Machine-learning estimates, not calculations

Formula, Method, Work of separation [J/m2]
cubic CsF(100) on an orthorhombic SrN6(001) substrate, surrogate r2SCAN+rVV10, 0.3